Estimates, from a fitted model

# ML-estimated static dielectric constant; ML-estimated Debye temperature [K]; ML-estimated bulk modulus [gigapascals]; ML-estimated volume per atom [Å³]
Ba2 O7 Pt2 Zn1: 13.0 296 115 14.25
B3 La2 Na3 O9: 11.7 401 78 12.42
KLi2GaO3: 8.7 475 66 12.20
Mg3 Mo1 O6: 14.2 587 134 10.62
Bi2 S7 Sn2 [Fd-3m, No. 227]: 31.8 238 47.6 23.7
BaMg0.43V0.57O3: 15.2 438 105 13.98
P4H2SO10: 4.96 303 20.7 13.36
Fe2Sb2PbO6: 17.5 260 54 15.28
Cl6 Mo1: 6.2 170 11.3 25.9
SrZnWO: 18.1 282 106 17.38
Ba1 Ge1 O5 Si1: 9.5 435 90 14.00
Br4 Ce1: 7.8 140 19.2 33.1
Na3TmGe2O7: 8.2 396 70 13.97